Estimates from a network trained on simulations for materials that may not exist (not calculations):

According to ML-HSE06 hybrid DFT, a-Si₂₁.₂Mg₂₁.₂O₄₅.₅N₁₂.₁ (remark: a learned potential made the glass) has an estimated band gap (tail states included) of 4.31 eV.
At the ML-r2SCAN+U level, SrGa₃V₄O₁₆ [No. 2] shows a G-modulus of 36.7 GPa.
According to ML-r2SCAN meta-GGA, RhPd3As8 [R-3] has a formation energy from the elements of -0.39 eV per atom.
According to ML-HSE06 with spin–orbit coupling, In0.3125Ga0.6875As0.9375P0.0625/In0.0625Al0.9375As on In0.25Al0.75As(001) (remark: this method failed a lab check) has an Ec(In₀.₀₆₂₅Al₀.₉₃₇₅As) - Ec(In₀.₃₁₂₅Ga₀.₆₈₇₅As₀.₉₃₇₅P₀.₀₆₂₅) of 0.53 eV.
At the ML-r2SCAN meta-GGA level, amorphous SiO₂/HfO₂ with a mixed-oxide dipole layer (75% Pa, 25% Sn) (remark: a learned potential made the glass; this method failed a lab check; the HfO2 is largely crystalline) shows a Vth shift of -0.227 V.
According to ML-r2SCAN+rVV10, P-3m1 CaZn2As2(10-11) on P-3m1 Mg3Nb6O11(10-10) (remark: this method failed a lab check) has a work of separation of 1.30 J/m^2.
At the ML-r2SCAN meta-GGA level, a (130)-oriented surface of AgInSnO₄ [No. 26] shows an IP of 5.75 eV.
According to ML-r2SCAN meta-GGA, KGe₃P₃ [No. 26] (temperature: 300) has an average LTC at room temperature excluding isotope scattering, from r2SCAN Boltzmann transport calculations of 3.4 W/(m·K).
At the ML-r2SCAN meta-GGA level, Hf₁₅Ta₁₆FeAl₁₆ [No. 164] shows a bulk modulus K of 147 GPa.
At the ML-DD-r2SCANH with spin-orbit coupling level, YAlBr₆ [No. 148] shows an estimated energy band gap of 5.72 eV.
At the ML-r2SCAN+rVV10 with HSE06 band edges level, K(110) on Nb2O5(110) (B-type pentoxide structure) shows an n-SBH of 0.28 eV.
According to ML-r2SCAN meta-GGA, a PtGe/H-terminated diamond(110) stack has an interface energy per unit area of 0.19 J/m^2.
According to ML-r2SCAN+rVV10 with HSE06 band edges, the NiAl(110)–ZnF₂(110) interface has an n-SBH of 1.21 eV.
At the ML-r2SCAN+rVV10 level, Pb₃ZrSe₅ [No. 11] shows an estimated energy band gap of 0.93 eV.
At the ML-r2SCAN and r2SCAN+rVV10 level, Be₂P₂S₆ [No. 12] shows a clamped-ion dielectric permittivity ε(∞) of 5.34.
According to ML-r2SCANh, Be₇FeAl₈Si₈N₂₄ [No. 1] has a clamped-ion dielectric permittivity ε(∞) of 4.24.
At the ML-r2SCAN+U+rVV10 level, AgNi₂Cl₆ [No. 162] shows an estimated energy band gap of 0.00 eV.
At the ML-r2SCAN meta-GGA level, amorphous SiO2/HfO2 with an oxide layer of 75% B and 25% Mo (remark: a learned potential made the glass; this method failed a lab check; the HfO2 is largely crystalline) shows a Vth shift of -0.197 V.
According to ML-r2SCAN meta-GGA, a (1-10)-oriented surface of Y₃Nb₄InTe₄Rh₂₂ [No. 2] has a γ_surf of 1.48 J/m^2.
At the ML-r2SCAN meta-GGA level, a neutral O-site vacancy in Ni₈Ti₇NbO₂₄ [No. 146] (O-rich limit) shows an energy of formation of 5.07 eV.
According to ML-r2SCAN meta-GGA, Ta₆Fe₂Sb₁₈Rh₉ [No. 149] has an estimated energy band gap of 0.00 eV.
At the ML-r2SCAN meta-GGA level, TaTi₉BiP₂ [No. 129] shows a bulk modulus K of 130 GPa.
According to ML-r2SCAN meta-GGA, B₈InSn₇N₁₆ [No. 1] has a bulk modulus K of 85 GPa.
At the ML-r2SCAN+rVV10 level, Ge₈O₂V [No. 164] shows a formation energy from the elements of -0.50 eV per atom.